Surrogate-model predictions

Ga(100) [Cmce] deposited on WSi2(110) [I4/mmm] was studied in surrogate r²SCAN+rVV10, where its W_sep equals 2.39 J/m². Pn-3m Cu2O(111) on C2/m NiPS3(001) was studied in surrogate r²SCAN+rVV10, where its W_sep equals 0.49 J/m². Within surrogate r²SCAN+rVV10, Ac(111) [Fm-3m] deposited on CuBS2(101) [I-42d] (remark: this method failed a lab check: work of separation) is found to have a W_sep of 1.95 J/m². Cu(111) [Fm-3m] deposited on Ni2In3(0001) [P-3m1] was studied in surrogate r²SCAN+rVV10, where its W_sep equals 2.3 J/m². Pt(110) [Fm-3m] deposited on Sr2Ru3O10(10-1) [C2/m] was studied in surrogate r²SCAN+rVV10, where its W_sep equals 2.44 J/m². Fdd2 Y3Ge5(010) on Pnnm CaBr2(010) was studied in surrogate r²SCAN+rVV10 (remark: this method failed a lab check: work of separation), where its W_sep equals 0.64 J/m². Within surrogate r²SCAN+rVV10, AlGa3N4(010) [Cm] [wurtzite (11-20)] deposited on AgTcO4(001) [I41/a] is found to have a W_sep of 1.68 J/m². Within surrogate r²SCAN+rVV10, Pt3Si(10-1) [C2/m] deposited on AlF3(11-20) [R-3c] (remark: this method failed a lab check: work of separation) is found to have a W_sep of 0.4 J/m².